a-GePTe (atomic ratio Ge:P:Te = 40:5:55) | ML-r2SCAN with HSE06's shift (remark: a learned potential made the glass; this method failed a lab check) | estimated Tauc gap 0.36 eV
a-InSiTeSe (atomic ratio In:Si:Te:Se = 37:7:25:31) | ML-r2SCAN with HSE06's shift (remark: a learned potential made the glass; this method failed a lab check) | estimated Tauc gap 0.99 eV
a-Ge25.2P4.4Ca4.4O65.9 | ML-r2SCAN with HSE06's shift (remark: a learned potential made the glass; this method failed a lab check) | estimated Tauc gap 4.79 eV
a-Ge27.2Mg6.5Al2.2O64.2 | ML-r2SCAN with HSE06's shift (remark: a learned potential made the glass; this method failed a lab check) | estimated Tauc gap 4.28 eV
a-SeS (atomic ratio Se:S = 46:54) | ML-r2SCAN with HSE06's shift (remark: a learned potential made the glass; this method failed a lab check) | estimated Tauc gap 1.90 eV
amorphous B54Si42Li4 oxide | ML-r2SCAN with HSE06's shift (remark: a learned potential made the glass; this method failed a lab check) | estimated Tauc gap 8.08 eV
amorphous Zr46Rh44Sc10 oxide | ML-r2SCAN with HSE06's shift (remark: a learned potential made the glass; this method failed a lab check) | estimated Tauc gap 3.86 eV
a-Hf22.5Ti6.8Al4.8O65.9 | ML-r2SCAN with HSE06's shift (remark: a learned potential made the glass; this method failed a lab check) | estimated Tauc gap 4.32 eV
a-Ge13.4Al11.6Si10.2O64.7 | ML-r2SCAN with HSE06's shift (remark: a learned potential made the glass; this method failed a lab check) | estimated Tauc gap 5.00 eV
a-Si30.6P2.3O67.1 | ML-r2SCAN with HSE06's shift (remark: a learned potential made the glass; this method failed a lab check) | estimated Tauc gap 8.03 eV
a-Zr23.6La11.6O64.7 | ML-r2SCAN with HSE06's shift (remark: a learned potential made the glass; this method failed a lab check) | estimated Tauc gap 5.20 eV
amorphous Ti64Si36 oxynitride with 10% N | ML-r2SCAN with HSE06's shift (remark: a learned potential made the glass; this method failed a lab check) | estimated Tauc gap 3.86 eV
a-Si34.6Mg7.6O19.6N38.1 | ML-r2SCAN with HSE06's shift (remark: a learned potential made the glass; this method failed a lab check) | estimated Tauc gap 4.91 eV
amorphous Nb72Ti28 oxide | ML-r2SCAN with HSE06's shift (remark: a learned potential made the glass; this method failed a lab check) | estimated Tauc gap 4.11 eV
amorphous Ir47Si35Sn18 oxide | ML-r2SCAN with HSE06's shift (remark: a learned potential made the glass; this method failed a lab check) | estimated Tauc gap 3.82 eV
amorphous Al84B7Zr5Ca4 oxide | ML-r2SCAN with HSE06's shift (remark: a learned potential made the glass; this method failed a lab check) | estimated Tauc gap 5.75 eV
amorphous Sn70Ti18P12 oxide | ML-r2SCAN with HSE06's shift (remark: a learned potential made the glass; this method failed a lab check) | estimated Tauc gap 3.27 eV
a-Si24.5Al5P4O66.5 | ML-r2SCAN with HSE06's shift (remark: a learned potential made the glass; this method failed a lab check) | estimated Tauc gap 7.38 eV
amorphous Ti53Hf22W17Ta8 oxide | ML-r2SCAN with HSE06's shift (remark: a learned potential made the glass; this method failed a lab check) | estimated Tauc gap 4.05 eV
a-Si33.9Zr2.7B1.9O31.9N29.5 | ML-r2SCAN with HSE06's shift (remark: a learned potential made the glass; this method failed a lab check) | estimated Tauc gap 3.99 eV
amorphous Si45Zn26Mo24Sn5 oxide | ML-r2SCAN with HSE06's shift (remark: a learned potential made the glass; this method failed a lab check) | estimated Tauc gap 4.24 eV
amorphous Nb44Mg31B25 oxide | ML-r2SCAN with HSE06's shift (remark: a learned potential made the glass; this method failed a lab check) | estimated Tauc gap 4.43 eV
a-SnAsSbTe (atomic ratio Sn:As:Sb:Te = 7:42:15:36) | ML-r2SCAN with HSE06's shift (remark: a learned potential made the glass; this method failed a lab check) | estimated Tauc gap 0.46 eV
a-Ca29.1Ti12.1La2.2O56.6 | ML-r2SCAN with HSE06's shift (remark: a learned potential made the glass; this method failed a lab check) | estimated Tauc gap 4.74 eV